Estimated by a model fitted to DFT

Q: What does ML-r2SCAN+rVV10 give for rhombohedral Bi(01-15)/cubic Ge(111) (remark: this method failed a lab check: work of separation)?
A: The work of interfacial separation is 1.2 J/m².

Q: What does ML-r2SCAN+rVV10 give for tetragonal CuAl2(110)/tetragonal NbPd3(112)?
A: The work of interfacial separation is 3.7 J/m².